LaSiCaGa5 [Imm2] was studied in ML-r2SCAN meta-GGA, where its volume-normalized absorption cross section of a small nanosphere in water (700–1350 nm) equals 4.5 μm²/μm³.
triclinic Nb3P6Se2S32 [P1, no. 1] was studied in ML-r2SCAN+rVV10 and HSE06, where its absolute hydrostatic piezoelectric constant d_h equals 1.7 pC/N.